1. Sr2HgS3 (#62), absolute temperature 300 K: ML-r2SCAN+rVV10 median vg (heat carriers) 1.84 km/s
2. NaSm3GeS7 (#173), absolute temperature 300 K: ML-r2SCAN+rVV10 median vg (heat carriers) 2.49 km/s
3. Ba3RaF8 (#139), absolute temperature 300 K: ML-r2SCAN median vg (heat carriers) 2.05 km/s
4. Ca3SnS4 (#65), absolute temperature 300 K: ML-r2SCAN+rVV10 median vg (heat carriers) 2.68 km/s
5. LiUO2(BiO3) (P21/c), at 300 K: ML-r2SCAN median vg (heat carriers) 1.95 km/s
6. Hf3ZrFe3CoO16 (Cmmm), at 300 K: ML-r2SCAN median vg (heat carriers) 3.27 km/s
7. MgAs2P2 (#92), absolute temperature 300 K: ML-r2SCAN+rVV10 median vg (heat carriers) 2.76 km/s
8. BiAgO2 (#62), absolute temperature 300 K: ML-r2SCAN+rVV10 median vg (heat carriers) 1.51 km/s
9. Ba3SrGdGa2F17 (#11), absolute temperature 300 K: ML-r2SCAN median vg (heat carriers) 2.09 km/s
10. YSb3S6 (#11), absolute temperature 300 K: ML-r2SCAN+rVV10 median vg (heat carriers) 1.92 km/s
11. SrIrI6 (#15), absolute temperature 300 K: ML-r2SCAN+rVV10 median vg (heat carriers) 1.093 km/s
12. Rb2CdGa12Cu6O23 (#186), absolute temperature 300 K: ML-r2SCAN median vg (heat carriers) 2.68 km/s
13. SrPtO3 (#185), absolute temperature 300 K: ML-r2SCAN median vg (heat carriers) 3.24 km/s
14. MgBe4Se2S3 (#156), absolute temperature 300 K: ML-r2SCAN+rVV10 median vg (heat carriers) 3.34 km/s
15. K3LaP2 (P-4n2), at 300 K: ML-r2SCAN+rVV10 median vg (heat carriers) 1.89 km/s
16. NaVP2S6 (Fdd2), at 300 K: ML-r2SCAN median vg (heat carriers) 2.11 km/s
17. Na2SnSO2 (#164), absolute temperature 300 K: ML-r2SCAN+rVV10 median vg (heat carriers) 3.07 km/s
18. TiTa2O7 (C2/m), at 300 K: ML-r2SCAN median vg (heat carriers) 2.99 km/s
19. Sr4La3GdAg4S12 (#11), absolute temperature 300 K: ML-r2SCAN+rVV10 median vg (heat carriers) 2.05 km/s
20. YAuO3 (P63cm), at 300 K: ML-r2SCAN median vg (heat carriers) 2.62 km/s
21. Ca3Cu2O4Cl2 (#139), absolute temperature 300 K: ML-r2SCAN median vg (heat carriers) 2.99 km/s
22. Ra2V3O9 (#4), absolute temperature 300 K: ML-r2SCAN+U median vg (heat carriers) 1.68 km/s
23. K2NiS2 (#71), absolute temperature 300 K: ML-r2SCAN median vg (heat carriers) 2.82 km/s
24. MgCoAlO4 (Imma), at 300 K: ML-r2SCAN+U median vg (heat carriers) 5.10 km/s
25. Mg2TaN3 (#15), absolute temperature 300 K: ML-r2SCAN median vg (heat carriers) 3.64 km/s
26. SrPdO3 (#185), absolute temperature 300 K: ML-r2SCAN median vg (heat carriers) 3.61 km/s
27. Mg3Al2GaFe3O12 (P-1), at 300 K: ML-r2SCAN+U median vg (heat carriers) 4.55 km/s
28. Li11N4H (#186), absolute temperature 300 K: ML-r2SCAN median vg (heat carriers) 4.64 km/s
29. CoGeF6 (R-3), at 300 K: ML-r2SCAN median vg (heat carriers) 3.09 km/s
30. Zn(VO)2(PO4)2 (#43), absolute temperature 300 K: ML-r2SCAN+U median vg (heat carriers) 3.21 km/s
31. Zn6H4Se3OF8 (#186), absolute temperature 300 K: ML-r2SCAN median vg (heat carriers) 1.98 km/s
32. SrBiMnAlO6 (#146), absolute temperature 300 K: ML-r2SCAN+U median vg (heat carriers) 3.13 km/s